crystal; method; remark; predicted E_Tauc [eV]
amorphous 65.9TeO2–12.2La2O3–9.8Bi2O3–12.2WO3 (mol%); ML-r²SCAN with HSE06's shift; "a learned potential made the glass; this method failed a lab check"; 3.70
amorphous 78.8SnO2–17In2O3–4.2Ga2O3 (mol%); ML-r²SCAN with HSE06's shift; "a learned potential made the glass; this method failed a lab check"; 2.17
amorphous La52Al39Si9 oxide; ML-r²SCAN with HSE06's shift; "a learned potential made the glass; this method failed a lab check"; 5.71
amorphous Hf58Zr24Si12Ta6 oxide; ML-r²SCAN with HSE06's shift; "a learned potential made the glass; this method failed a lab check"; 5.22
amorphous Fe57La35Mg8 oxide; ML-r²SCAN with HSE06's shift; "a learned potential made the glass; this method failed a lab check"; 4.25
a-Sc30Te44Sb26; ML-r²SCAN with HSE06's shift; "a learned potential made the glass; this method failed a lab check"; 1.19
amorphous 78.9SnO2–8.1In2O3–9.7ZrO2–3.2ZnO (mol%); ML-r²SCAN with HSE06's shift; "a learned potential made the glass; this method failed a lab check"; 2.50
amorphous 47.1PbO–17.6Ta2O5–35.3SiO2 (mol%); ML-r²SCAN with HSE06's shift; "a learned potential made the glass; this method failed a lab check"; 4.24
amorphous 85.1HfO2–14.9Ta2O5 (mol%); ML-r²SCAN with HSE06's shift; "a learned potential made the glass; this method failed a lab check"; 4.95
amorphous 29.2Bi2O3–24.6Ta2O5–29.2WO3–16.9ZrO2 (mol%); ML-r²SCAN with HSE06's shift; "a learned potential made the glass; this method failed a lab check"; 3.92
amorphous Zr48Si26P15Ti11 oxide; ML-r²SCAN with HSE06's shift; "a learned potential made the glass; this method failed a lab check"; 4.65
amorphous Si47Cu29Al24 oxide; ML-r²SCAN with HSE06's shift; "a learned potential made the glass; this method failed a lab check"; 4.45
a-As22Ga43Te26S9; ML-r²SCAN with HSE06's shift; "a learned potential made the glass; this method failed a lab check"; 1.02
amorphous 57Ta2O5–24.6ZnO–12.3Al2O3–6.1La2O3 (mol%); ML-r²SCAN with HSE06's shift; "a learned potential made the glass; this method failed a lab check"; 4.80
amorphous 62.5TiO2–33.3TeO2–2.1Nb2O5–2.1Bi2O3 (mol%); ML-r²SCAN with HSE06's shift; "a learned potential made the glass; this method failed a lab check"; 3.69
amorphous 22.5Al2O3–40.8SnO2–18.3Nb2O5–18.3TiO2 (mol%); ML-r²SCAN with HSE06's shift; "a learned potential made the glass; this method failed a lab check"; 4.07